These calculated values have been blurred a little, so none is exact

According to approximate HSE06, an empty O lattice site paired with substitutional La on the Hf site at nearest-neighbour distance in monoclinic HfO2 in P21/c has a binding energy (positive if they attract) (between neutral defects) of 4.04 eV.

At the approximate HSE06 level, a F interstitial beside a N_O substitution in quartz (SiO2) in P3221 (remark: N_O–F_i can rearrange into a lower defect; F_i can rearrange into a lower defect) shows a binding energy for N_O(-1) + F_i(-1) → N_O–F_i(-2) of -1.56 eV.

At the approximate HSE06 level, the 1NN complex of the Cl-on-C substitution with P at a site normally held by C in 4H-SiC (remark: Cl_C–P_C(+4) may not be converged) shows a binding energy (positive if they attract) (Cl_C(+3) + P_C(+1) → Cl_C–P_C(+4)) of -1.65 eV.

At the approximate HSE06 level, F on O's site next to interstitial O in β-Ga2O3 (remark: F_O–O_i(-1) has rearranged away from the named sites) shows an energy lowering upon pairing, F_O(+1) + O_i(-2) → F_O–O_i(-1) of 3.12 eV.

At the approximate HSE06 level, the V_Ga defect paired with the P vacancy at nearest-neighbour distance in zinc-blende GaP (remark: the host may rearrange around v_Ga–v_P(-4); v_Ga can rearrange into a lower defect; v_P can rearrange into a lower defect) shows a binding energy (positive if they attract) (v_Ga(-3) + v_P(-1) → v_Ga–v_P(-4)) of 0.36 eV.

According to approximate HSE06, the Sc-on-Mg substitution in the first coordination shell of F occupying one O site in rock-salt MgO has a binding energy (positive if they attract) (between neutral defects) of 0.15 eV.

At the approximate HSE06 level, the Al_Ge-P_Ge complex in α-quartz GeO2 (remark: the host may rearrange around P_Ge(-1)) shows a binding energy with the Fermi level at the conduction band's bottom of 0.78 eV.

According to approximate HSE06, La on Al's site next to Y on Al's site in α-Al2O3 in R-3c has a complex binding energy with E_F at the valence band's top of -0.2 eV.

According to approximate HSE06, the Cd_Ga-Fe_Ga complex in wurtzite GaN has a binding energy (attraction positive) for Cd_Ga(+1) + Fe_Ga(0) → Cd_Ga–Fe_Ga(+1) of 0.29 eV.

At the approximate HSE06 level, a vacancy of S next to interstitial H in 2H-WS2 shows a binding energy of the -1 complex of 1.89 eV.

According to approximate HSE06, Sn on the In sublattice directly beside N occupying one O site in c-In2O3 has a charge-conserving binding energy for N_O(0) + Sn_In(+1) → N_O–Sn_In(+1) of 0.57 eV.

At the approximate HSE06 level, a nearest-neighbor pair of a Li_Zn substitution and an Al_Zn substitution in wurtzite ZnO in P63mc (remark: a level of Li_Zn(0) may be missing; Li_Zn probably holds its hole too weakly here) shows a binding energy with pair and constituents neutral of 3.5 eV.

According to approximate HSE06, substitutional Ti on the Hf site as a nearest neighbour of Sr occupying one Hf site in HfZrO4 in Pc (an ordered alloy) (remark: the host may rearrange around Sr_Hf–Ti_Hf(+1); a lower state of Sr_Hf–Ti_Hf(+1) may be missing; the host may rearrange around Sr_Hf(+1)) has an energy lowering upon pairing, Sr_Hf(+1) + Ti_Hf(0) → Sr_Hf–Ti_Hf(+1) of 0.47 eV.

According to approximate HSE06, the Se-on-Si substitution and the Ge-on-Si substitution side by side in diamond cubic Si in Fd-3m has an equilibrium binding energy at the conduction band's bottom of 0.28 eV.

According to approximate HSE06, the Cu_Ga-N_As pair in zinc-blende GaAs has a fixed-charge binding energy for Cu_Ga(0) + N_As(0) → Cu_Ga–N_As(0) of 0.61 eV.

According to approximate HSE06, the Y_La-Zr_La pair in hexagonal La2O3 has a binding energy (attraction positive) for Y_La(0) + Zr_La(+1) → Y_La–Zr_La(+1) of 0.35 eV.